# Predictions of a model fitted to DFT for known or invented materials (not calculations)

ML-r2SCAN run on Ca₅Al₂As₆ in No. 55, (010) surface plane, from the bulk band edges finished: VBM depth below vacuum = 2.47 eV
ML-HSE06 run on Sc2MnS4 in Pmmm, (013) surface, from the bulk band edges finished: VBM depth below vacuum = 6.09 eV
ML-r2SCAN run on MgHfTeO₆ in No. 130, (110) surface plane, from the bulk band edges finished: VBM depth below vacuum = 7.95 eV
ML-r2SCAN+U run on VP₂O₇ in No. 4, (001) surface plane, from the bulk band edges finished: VBM depth below vacuum = 8.80 eV
ML-HSE06 run on K2B12H12 in Fm-3, (110) surface, from the bulk band edges finished: VBM depth below vacuum = 8.21 eV
ML-r2SCAN+rVV10 run on Cd3P2 in R-3, (0001) surface, from the bulk band edges finished: VBM depth below vacuum = 4.45 eV
ML-r2SCAN run on Cs₂₄Pr₈GaSb₁₅O₄₈ in No. 156, (202̄1) surface plane, from the bulk band edges (remark: 4f levels left out) finished: VBM depth below vacuum = 3.61 eV
ML-HSE06 run on RbMnCl2F in P4/mmm, (110) surface, from the bulk band edges finished: VBM depth below vacuum = 7.43 eV
ML-r2SCAN run on iron dioxide in No. 58, (121) surface plane, from the bulk band edges finished: VBM depth below vacuum = 7.27 eV
ML-HSE06 run on K₂Zn₆Cu₂Hg₃Te₁₁ in No. 59, (111) surface plane, from the bulk band edges finished: VBM depth below vacuum = 4.84 eV
ML-r2SCAN+rVV10 run on Sr(H2VO2)2 in C2/c, (100) surface, from the bulk band edges finished: VBM depth below vacuum = 4.07 eV
ML-HSE06 run on Mg₂MnTaO₆ in No. 11, (101̄) surface plane, from the bulk band edges finished: VBM depth below vacuum = 6.39 eV
ML-HSE06 run on Bi₃Te₄O₁₀Cl₅ in No. 12, (112) surface plane, from the bulk band edges finished: VBM depth below vacuum = 7.26 eV
ML-r2SCAN+U run on Hf₃Sc₆Mo₅O₂₆ in No. 4, (101) surface plane, from the bulk band edges finished: VBM depth below vacuum = 5.51 eV
ML-r2SCAN+rVV10 run on C₃As₂S₆ in No. 166, (0001) surface plane, from the bulk band edges finished: VBM depth below vacuum = 5.53 eV
ML-r2SCAN+U run on AgMgNiF₆ in No. 15, (100) surface plane, from the bulk band edges finished: VBM depth below vacuum = 7.59 eV